Estimated by a model fitted to DFT

A pair made of a Li interstitial defect and a vanadium interstitial defect in C-type Y2O3 was studied in ML-HSE06 (remark: shallow levels aren't counted), where its (+/0) thermodynamic transition level below the conduction band edge equals 0.86 eV.
Within surrogate HSE06, the Ca_In–Zn_In center in c-In2O3 (remark: shallow levels aren't counted) is found to have a (-/2-) thermodynamic transition level below the conduction band edge of 1.1 eV.
The H_i–N_i center in diamond (C) was studied in ML-predicted HSE06 (remark: shallow levels aren't counted), where its (0/-) thermodynamic transition level below the conduction band edge equals 0.63 eV.
Within ML-predicted HSE06, the Ba_Al–V_O center in theta-Al2O3 (remark: shallow levels aren't counted) is found to have a (+/-) thermodynamic transition level below the conduction band edge of 2.12 eV.